Pm3GdTa4Sn4O24 (001) (Pmc2_1) was studied in ML-r2SCAN, where its surface energy equals 1.37 J/m2.

Li7BiTe2 (101) (P4_12_12) was studied in ML-r²SCAN+rVV10, where its surface energy equals 0.47 J/m2.